Estimated by a model fitted to DFT

crystal  symmetry  system  functional  remark  result
Hf0.5Zr0.5O2 in hafnia's polar orthorhombic form, with Hf and Zr in alternate (001) planes  -  one Ca atom in place of a host Hf atom as a nearest neighbour of substitutional F on the O site  surrogate HSE06  -  reaction energy gain for Ca_Hf(-2) + F_O(+1) → Ca_Hf–F_O(-1) 0.76 eV
monoclinic ZrO2  P21/c  Cl_O-Se_O pair  surrogate HSE06  -  binding energy, neutral complex from neutral partners 0.41 eV
4H-SiC  P63mc  Mn_C-Fe_i pair  ML-predicted HSE06  -  binding energy, neutral complex from neutral partners 1.4 eV
β-Ga2O3  C2/m  N on O's site next to interstitial Co  surrogate HSE06  -  binding energy evaluated at the conduction band's bottom 0.68 eV
wurtzite GaN  -  complex of Sc replacing a Ga atom and a C interstitial  ML-HSE06  -  reaction energy gain for Sc_Ga(0) + C_i(+1) → Sc_Ga–C_i(+1) 0.34 eV
baddeleyite-type HfO2  -  complex of a lithium interstitial and an extra, interstitial sodium atom  ML-HSE06  shallow levels aren't counted  +2/0 charge-state transition energy above the VBM 5.06 eV
GeO2  P42/mnm  Br migration by the interstitial mechanism, rutile, charge -1  estimated r2SCAN  -  energy barrier for diffusion (excluding formation) 0.44 eV
c-Si  -  substitutional Ag on the Si sublattice paired with a Cr_i interstitial  ML-HSE06  -  charge-neutral pair binding energy 1.76 eV